Surrogate-model predictions

ML-predicted HSE06 run on m-zirconium(IV) oxide, substitutional arsenic impurity at the zirconium site adjacent to a substitutional niobium impurity at the zirconium site (remark: shallow levels aren't counted) finished: (2+/0) charge transition level below the CBM = 2.19 eV
ML-predicted HSE06 run on bixbyite diindium trioxide [Ia-3], indium monovacancy adjacent to the oxygen self-interstitial (remark: shallow levels aren't counted) finished: (-/3-) charge transition level below the CBM = 0.07 eV
estimated HSE06 run on elemental silicon, substitutional silver impurity adjacent to an interstitial nitrogen atom (remark: shallow levels aren't counted) finished: (0/-) charge transition level below the CBM = 0.36 eV
surrogate HSE06 run on sphalerite (zinc monosulfide), substitutional sodium impurity at the zinc site adjacent to a substitutional selenium impurity at the sulfur site (remark: shallow levels aren't counted) finished: (0/-) charge transition level below the CBM = 2.46 eV
surrogate HSE06 run on 2H-tungsten(IV) selenide [P63/mmc], substitutional gallium impurity at the selenium site adjacent to a substitutional sulfur impurity at the selenium site (remark: shallow levels aren't counted) finished: (+/0) charge transition level below the CBM = 1.35 eV
surrogate HSE06 run on indium gallium zinc oxide [P2/m], substitutional strontium impurity at the indium site adjacent to zinc on the gallium site, ordered alloy (remark: shallow levels aren't counted) finished: (+/0) charge transition level below the CBM = 2.72 eV
estimated HSE06 run on aluminium arsenide, substitutional lanthanum impurity at the aluminum site adjacent to an interstitial carbon atom (remark: shallow levels aren't counted) finished: (+/0) charge transition level below the CBM = 1.63 eV
surrogate HSE06 run on β-gallium sesquioxide, substitutional molybdenum impurity at the gallium site adjacent to a substitutional rhenium impurity at the gallium site (remark: shallow levels aren't counted) finished: (4+/3+) charge transition level below the CBM = 2.8 eV